Neural-network predictions for real and hypothetical materials.

[ML-r2SCAN] Al3Hf3N8Ti (R-3m, rhombohedral): total density of states (TDOS) at EF = 0.116 per eV per atom